Estimated by a model fitted to DFT

3C-SiC, N substituting for Si as a nearest neighbour of the I_Si substitutional defect
functional: ML-HSE06
association energy for I_Si(0) + N_Si(0) → I_Si–N_Si(0): 1.26 eV

monoclinic HfO2, nearest-neighbor pair of a vacancy on the oxygen site and a sodium atom occupying a hafnium site
functional: surrogate HSE06
neutral binding energy: 6.95 eV

zinc-blende InP [F-43m], P monovacancy in the first coordination shell of substitutional B on the In site
functional: estimated HSE06
charge-conserving binding energy for B_In(0) + v_P(+3) → B_In–v_P(+3): 0.45 eV

wurtzite AlN, single Zn atom replacing Al in the first coordination shell of Y on the Al sublattice
functional: ML-estimated HSE06
remark: shallow levels aren't counted
transition level above valence band (0/-1): 1.02 eV